Estimates, from a fitted model

# ML-estimated Debye temperature Θ_D [K]; ML-estimated enthalpy of formation ΔH_f [eV/atom]
MgHfBi2Pd2: 200, -0.60
hexagonal Laves phase HoOs2: 270, -0.31
Ni0.12Rh0.88: 450, 0.01
LaPd2B2C: 370, -0.55
LuRh2Sn0.75In0.25: 280, -0.86
LaAl4RhO2: 420, -1.81
Zr3As6Pt20: 240, -0.60
Re0.25Ru0.75: 500, -0.09